These calculated values have been blurred a little, so none is exact

bulk hexagonal BN, Si on the B sublattice next to the N_B substitutional defect / approximate HSE06 (remark: the host may rearrange around N_B–Si_B(0)) / binding energy of the 0 complex: 1.03 eV
monoclinic ZrO2, V_Zr defect directly beside a vacant O site / approximate HSE06 / distance of the -2/-3 level below the conduction band: 0.33 eV
anatase (TiO2), Y_Ti substitutional defect immediately neighbouring an empty O lattice site / approximate HSE06 (remark: Y_Ti–v_O(+1) is lower with its parts further apart) / location of ε(+2/+1) above the valence band edge: 0.87 eV
alpha-Al2O3 [R-3c], N_O-Cu_i complex / approximate HSE06 / pair binding energy at total charge +1: 1.85 eV